{"compound": "Ba1 Co1 Lu2 O5", "space_group": "Pnma, orthorhombic", "method": "ML-r2SCAN+U", "heat of formation [eV atom⁻¹]": -3.18}
{"compound": "Na(100) on a SiO2(001) [I-42d] substrate", "method": "ML-r2SCAN+rVV10", "remark": "this method failed a lab check", "interface separation energy [J/m²]": 2.04}
{"compound": "amorphous SiO2/HfO2 with an oxide layer of 75% Mo and 25% Pb", "method": "ML-r2SCAN", "remark": "a learned potential made the glass; this method failed a lab check; the HfO2 is largely crystalline", "threshold voltage shift [V]": -0.473}
{"compound": "Cu2Hg3S4", "space_group": "Pbcn", "system": "(111) surface", "method": "ML-r2SCAN+rVV10", "E_surf [J/m²]": 0.45}
{"compound": "Ag1 Al13 Ga11", "space_group": "R3, rhombohedral", "method": "ML-r2SCAN", "plasma energy [eV]": 7.15}
{"compound": "GaP0.25As0.75/Ga0.8125Al0.1875As interface grown on Al0.4375Ga0.5625P(001)", "method": "ML-HSE06 + SOC", "remark": "this method failed a lab check", "CBO (Al0.1875Ga0.8125As − GaAs0.75P0.25) [eV]": -0.07}
{"compound": "As2 Mg1 Si1", "space_group": "I-42d, tetragonal", "system": "(110) slab", "method": "ML-r2SCAN", "valence band maximum below the vacuum level [eV]": 5.51}
{"compound": "SrNi3O4", "space_group": "Pm-3m", "method": "ML-r2SCANh", "estimated band gap [eV]": 1.70}
{"compound": "GeS(100) with a BaSiN2(010) overlayer", "method": "ML-r2SCAN+rVV10 with HSE06 band edges", "VBO (BaSiN2 − GeS) [eV]": 0.96}
{"compound": "PaOBr3(10-1) on a rhombohedral InSe(0001) substrate", "method": "ML-r2SCAN+rVV10", "remark": "this method failed a lab check", "interface separation energy [J/m²]": 0.13}
{"compound": "Na1 Sb1 Zn1", "space_group": "Pnma, orthorhombic", "method": "ML-G0W0 with spin-orbit coupling", "estimated band gap [eV]": 0.75}
{"compound": "Co3 La9 Pt2 Rh2", "space_group": "P1, triclinic", "method": "ML-r2SCAN+rVV10", "bulk elastic modulus [GPa]": 52}
{"compound": "a-As50Si4Se42S4", "method": "ML-r2SCAN+D3", "remark": "a learned potential made the glass", "formation energy E_f [eV atom⁻¹]": -0.03}
{"compound": "amorphous 49SiO2–27GeO2–24TeO2 (mol%)", "method": "ML-r2SCAN+rVV10", "remark": "a learned potential made the glass", "ΔEf [eV atom⁻¹]": -2.18}
{"compound": "Al(110)/Sr2Si(001), lattice match 2", "method": "ML-r2SCAN+rVV10 with HSE06 band edges", "remark": "this method failed a lab check", "barrier height ΦBn [eV]": 0.36}
{"compound": "H1 N1 Ti2", "space_group": "P3m1, trigonal", "method": "ML-r2SCAN", "mean linear CTE at 300 K [ppm/K]": 7.0}
{"compound": "N4 Th1 Zr2", "space_group": "P4/mmm, tetragonal", "method": "ML-HSE06 with spin-orbit coupling", "estimated band gap [eV]": 0.58}
{"compound": "La1 Mn1 S6 Te1", "space_group": "Cc, monoclinic", "method": "ML-HSE06", "estimated band gap [eV]": 1.06}
{"compound": "Co2Si(100) on a V(100) substrate", "method": "ML-r2SCAN+rVV10", "remark": "this method failed a lab check", "interface separation energy [J/m²]": 6.27}
{"compound": "Cu1 O4 P2", "space_group": "I4_1/amd, tetragonal", "system": "neutral Va_P defect, P-rich regime", "method": "ML-r2SCAN+U", "formation enthalpy [eV]": 1.86}
{"compound": "Cmcm La3TaO7(110) on Fm-3m KCl(100)", "method": "ML-r2SCAN+rVV10 with HSE06 band edges", "VBO (La3TaO7 − KCl) [eV]": 1.63}
{"compound": "monolayer BiOI on As(0001)", "method": "ML-r2SCAN+rVV10 with HSE06 band edges", "remark": "this method failed a lab check", "barrier height ΦBn [eV]": -0.18}
{"compound": "Ag3 Br24 Li1 Na8 Y4", "space_group": "Imma, orthorhombic", "method": "ML-HSE06", "estimated band gap [eV]": 4.24}
{"compound": "Al2SnO4", "space_group": "Ama2", "system": "(100) surface", "method": "ML-r2SCAN", "valence band maximum below the vacuum level [eV]": 6.52}
{"compound": "K3YAc2Te6", "space_group": "C2/m", "method": "ML-r2SCANh", "static k value": 11.0}
{"compound": "SnS(100) on a ZnPdF6(0001) substrate", "method": "ML-r2SCAN+rVV10", "remark": "this method failed a lab check", "interface separation energy [J/m²]": 1.57}
{"compound": "NaSbO3/CaZrO3 interface grown on SrTiO3(001)", "method": "an ML model of a dielectric-dependent hybrid + SOC", "remark": "this method failed a lab check", "VBO (NaSbO3 − CaZrO3) [eV]": -0.53}
{"compound": "TlCu7S4", "space_group": "P4/n", "system": "Pb on Tl's site", "method": "ML-HSE06", "remark": "further charges may be stable", "(1−/0) acceptor level above the valence band [eV]": 1.28}
{"compound": "Co(0001) on top of CaMoO4(001)", "method": "ML-r2SCAN+rVV10 with HSE06 band edges", "barrier height ΦBn [eV]": 0.72}
{"compound": "BaSnO3(100) with a ThO2(111) overlayer, lattice match 3", "method": "ML-r2SCAN+rVV10 with HSE06 band edges", "VBO (ThO2 − BaSnO3) [eV]": 0.00}
{"compound": "amorphous 91.9GeO2–8.1Ga2O3 (mol%)", "method": "ML-r2SCAN", "remark": "a learned potential made the glass", "DC dielectric constant": 6.29}
{"compound": "Ag4 Co2 Ni1", "space_group": "I4/mmm, tetragonal", "method": "ML-HSE06", "estimated band gap [eV]": 0.00}